Estimates for ideal, clean interfaces

When a film of hexagonal Mg(10-11) on cubic SrO(100) is calculated with surrogate r2SCAN+rVV10 (remark: this method failed a lab check: work of separation), the work of separation is 0.65 J/m².
When a film of WC-type ZrTe(10-11) on orthorhombic Ta3N5(001) is calculated with surrogate r2SCAN+rVV10 (remark: this method failed a lab check: work of separation), the work of separation is 2.99 J/m².